Estimates for ideal, clean interfaces

With estimated r2SCAN+rVV10, we obtain for Immm RbO(013) on Fm-3m LiH(100) a work of separation of 0.17 J/m².
Calculations on the wurtz-stannite copper zinc silicon sulfide (110)/rhombohedral copper indium oxide (01-12) interface with estimated r2SCAN+rVV10 yield a work of separation of 0.61 J/m².
Calculations on the scheelite-type zirconium germanate (112)/zircon-type zirconium silicate (100) interface with estimated r2SCAN+rVV10 yield a work of separation of 1.77 J/m².
With estimated r2SCAN+rVV10, we obtain for the tetragonal pentaniobium trisilicide (101)/rhombohedral nickel carbide (11-23) interface a work of separation of 4.3 J/m².
Calculations on the WC-type zirconium monotelluride (10-10)/fcc thorium (100) interface with estimated r2SCAN+rVV10 yield a work of separation of 1.58 J/m².
With estimated r2SCAN+rVV10, we obtain for the monoclinic Ni3Sn4 (001)/orthorhombic CaTi2O4 (010) interface a work of separation of 1.61 J/m².
Calculations on the hexagonal vanadium diboride (10-11)/rhombohedral nickel(II) sulfide (10-11) interface with estimated r2SCAN+rVV10 yield a work of separation of 2.1 J/m².
With estimated r2SCAN+rVV10, we obtain for the cubic MgAg (100)/hexagonal cadmium sulfide (11-20) interface (remark: this method failed a lab check: work of separation) a work of separation of 1.07 J/m².
With estimated r2SCAN+rVV10, we obtain for the fcc aluminum (100)/cubic scandium trialuminide (100) interface a work of separation of 2.59 J/m².
With estimated r2SCAN+rVV10, we obtain for Fe(110) on MoSi2(101) (molybdenum disilicide structure) (remark: this method has passed no lab check, and failed one on pairs that react) a work of separation of 4.13 J/m².
Calculations on the rhombohedral zinc metastannate (11-20)/monoclinic lanthanum tantalate (001) interface with estimated r2SCAN+rVV10 yield a work of separation of 1.74 J/m².
With estimated r2SCAN+rVV10, we obtain for R-3m MoB2(10-11) on P6/mmm SrAg5(10-10) a work of separation of 2.53 J/m².
With estimated r2SCAN+rVV10, we obtain for the orthorhombic FeAl6 (001)/CrB-type nickel monoboride (111) interface a work of separation of 2.69 J/m².
With estimated r2SCAN+rVV10, we obtain for the hexagonal nickel arsenide (10-10)/cubic barium oxide (100) interface (remark: this method failed a lab check: work of separation) a work of separation of 0.72 J/m².
Calculations on P-3m1 Sc2C(01-11) on Pmmn Cu3Al(021) with estimated r2SCAN+rVV10 yield a work of separation of 2.49 J/m².
With estimated r2SCAN+rVV10, we obtain for Pnnm Pd2B(010) on P6/mmm BaAg5(10-10) a work of separation of 2.1 J/m².
With estimated r2SCAN+rVV10, we obtain for the orthorhombic CaTi2O4 (001)/rhombohedral gallium oxide (10-11) interface (remark: this method failed a lab check: work of separation) a work of separation of 2.24 J/m².
Calculations on the tetragonal titanium trialuminide (001)/rhombohedral cesium oxide (10-14) interface with estimated r2SCAN+rVV10 (remark: this method failed a lab check: work of separation) yield a work of separation of 0.64 J/m².
With estimated r2SCAN+rVV10, we obtain for the hexagonal cobalt (10-11)/cubic vanadium dihydride (111) interface a work of separation of 3.58 J/m².
Calculations on the cubic tantalum carbide (100)/cubic lanthanum monotelluride (100) interface with estimated r2SCAN+rVV10 yield a work of separation of 1.41 J/m².
Calculations on the L12 VRh3 (100)/tetragonal zinc silicon arsenide (110) interface with estimated r2SCAN+rVV10 (remark: this method failed a lab check: work of separation) yield a work of separation of 3.16 J/m².
Calculations on the orthorhombic scandium monosilicide (010)/orthorhombic Ru5Si3 (110) interface with estimated r2SCAN+rVV10 yield a work of separation of 4.21 J/m².
With estimated r2SCAN+rVV10, we obtain for Pbcn W2C(101) on I41/amd GdVO4(100) (remark: this method failed a lab check: work of separation) a work of separation of 2.07 J/m².
Calculations on the hexagonal cadmium sulfide (0001)A/zinc-blende beryllium telluride (111)B interface with estimated r2SCAN+rVV10 yield a work of separation of 1.36 J/m².